A fitted model's guesses.

Crystal  Symmetry  Functional  Elastic stiffness C11 [GPa]
tetragonal ScHfRuZn  P4mm  ML-r²SCAN  239